# Predictions of a model fitted to DFT for possibly hypothetical materials (not first-principles results)

[ML-r²SCAN with HSE06's shift] amorphous Ba11Te89 (remark: a learned potential made the glass; this method failed a lab check): predicted band gap energy by the Tauc method = 0.69 eV
[ML-r²SCAN+rVV10] Li(110) on Zr-ended CaZrO3(010) (orthorhombic perovskite structure) (remark: this method failed a lab check): work of separation W_sep = 1.27 J/m2
[ML-r²SCAN+rVV10] Cr (100)–1L-arsenene interface: unrelaxed W_sep = 4.87 J/m2
[ML-r2SCAN] LaAsS [No. 99], (111) surface plane: γ_surf = 0.65 J/m2